Estimates from a network trained on simulations for materials that may not exist.

formula	space group	system	method	remark	result
LiSrF3	Pm-3m	(210) surface plane, from the bulk band edges	ML-HSE06	-	ionization energy 8.50 eV
Y3Ni7Cu2	R-3m	-	ML-PBEsol + SOC	-	electrical resistivity at 300 K 37.4 μΩ·cm
LaScCCl2	P21/m	-	ML-r²SCAN	-	high-frequency dielectric constant 6.43
PbZr0.25Sn0.75O3/BiGaO3 on LaInO3(001)	-	-	an ML model of a dielectric-dependent hybrid + SOC	this method failed a lab check	ΔE_c (BiGaO3 relative to PbZr0.25Sn0.75O3) -0.46 eV
In4Te3Se	P6_3/mmc	(10-10) surface plane	ML-r²SCAN+rVV10	-	ionization energy 5.09 eV
Ba5Co4Ge3As4	Pnma	-	ML-r²SCAN	-	unscreened plasma frequency 1.13 eV
glassy Sn0.08Ge0.3Se0.19S0.43	-	-	ML-r²SCAN+rVV10	a learned potential made the glass	gravimetric density 3.67 g/cm^3
Y2CoRh4P3	P2_1	-	ML-r²SCAN	-	unscreened plasma frequency 1.91 eV
BeZn2HgP4	P-1	Fe_P, in the growth regime where the defect forms most readily	ML-r²SCAN with HSE06 band edges	further charges may be stable	ΔH_f (E_F = E_VBM + E_g/2) 2.39 eV
Ni(111) on KBr(110) (rock salt structure)	-	-	ML-r²SCAN+rVV10	this method failed a lab check	interface separation energy 0.56 J/m^2
Ca3MnN4	Pnma	-	ML-r²SCAN	-	shear elastic modulus 40.8 GPa
film of a-Al2Si2O7 on InGaAs2	-	-	ML-r²SCAN with hybrid band edges	a learned potential made the glass; this method failed a lab check	electron tunneling barrier 4.16 eV
bilayer ZnF2	-	-	ML-r²SCAN+rVV10	this method failed a lab check	separation energy per unit area 0.387 J/m^2
Na14Li2Ta3Nb9Ga6	Cmmm	-	ML-r²SCAN	-	electrical resistivity at 300 K 40.0 μΩ·cm
KSm(SO4)2·H2O	P21/c	-	ML-r²SCAN	-	electron effective mass m* 0.63 m0
V2Si	Pnma	(100) surface plane	ML-r²SCAN	-	WF 4.04 eV
Tm2AlGeSe4	P-3m1	-	ML-r²SCAN	4f levels left out	predicted energy gap 0.67 eV
CsBa2Mn2F11	I4/mmm	-	ML-HSE06	-	high-frequency dielectric constant 2.26
Ra3K2PuO6	C2/m	-	ML-r²SCAN	-	m_h* 9.9 m0
Gd4Ti3O12	C2/c	-	ML-r²SCAN	-	m_h* 5.6 m0
Ba2Sr2Sb2S	I-42d	-	ML-HSE06	-	high-frequency dielectric constant 7.51
interface between Ca5Ge3 and AlN(10-10)	-	-	ML-r²SCAN	-	interfacial energy 1.55 J/m^2
MnCd14Bi36Pb7	P4/mbm	(310) surface plane	ML-PBEsol	-	E_surf 0.41 J/m^2
magnesium tin nitride	I-42d	H_i	ML-HSE06	further charges may be stable	donor level (0/1+) above E_v 2.16 eV